Rough figures, taken from calculations and perturbed at random.

For reference, the approximate PBE0 transition level above valence band (+1/-1) for the Mg–F complex (Mg(Hf)–F(O)) in monoclinic hafnium oxide (P21/c) (remark: the host may rearrange around F_O–Mg_Hf(+1)) is 0.98 eV.
In this work, the segregation energy at the deepest site for Mo with Cd in solid solution (500 K) at the approximate r²SCAN level is -1.18 eV.
Entry for the Ga–C complex (Ga(Hf)–C(O)) in HZO (HfZrO4) (Pc, an ordered alloy) (remark: the host may rearrange around C_O–Ga_Hf(+5); C_O–Ga_Hf(+5) may not be converged): approximate r²SCAN metastable transition level above valence band (+5/+4) = 2.11 eV.
Using approximate HSE, we find that the segregation energy (from the interior of In0.5Ga0.5P) for Mn in place of Ga or In at the interface of In0.5Ga0.5P on GaAs(001) (1.56×10¹⁴ per cm²) is about -0.14 eV.
With exchange and correlation described by approximate PBE0, the transition level above valence band (0/-2) for the Si–N complex (Si(Al)–N(O)) in alpha-alumina (R-3c) is about 7.18 eV.
The predicted energy relative to the main interface site (as an interstitial, in the interior of Si) for interstitial O at the Ge/Si(001) interface (1.69×10¹⁴ per cm²) (remark: a nearly equal site gives another shift), using approximate r²SCAN, is 0.07 eV.
With the approximate r²SCAN+rVV10 with HSE06 band edges functional, the electron barrier from the lower sheet into the upper for a bismuth telluroiodide/molybdenum diselenide heterobilayer works out to -1.65 eV.
For the RuGe(110) [P213]/indium oxide (110) [Ia-3] interface, the conduction offset (film less substrate) at the approximate r²SCAN+rVV10 with HSE06 band edges level of theory is 0.97 eV.
The short answer is that the approximate r²SCAN transition level above valence band (0/-1) for the C–Al complex (C(O)–Al(Ga)) in monoclinic gallium oxide is 2.61 eV.
The approximate HSE result for the segregation energy (from the interior of In0.5Ga0.5As) of a substitutional Si impurity (Ga or In site) at the In0.5Ga0.5As/InP(001) interface (1.43×10¹⁴ per cm²) (remark: another sort of site lies lower) is about 0.11 eV.
For Ti on Hf's site next to a vacancy of Si in HfSiO4 (I41/amd) (remark: Ti_Hf–v_Si can rearrange into a lower defect; v_Si can rearrange into a lower defect), the binding energy (positive if they attract) (Ti_Hf(0) + v_Si(-3) → Ti_Hf–v_Si(-3)) expected from approximate HSE is 1.7 eV.
Modelling indium arsenide (110) [F-43m] covered by LiC(011) [Immm] with approximate r²SCAN+rVV10, one finds that the work of separation is 0.51 J/m².
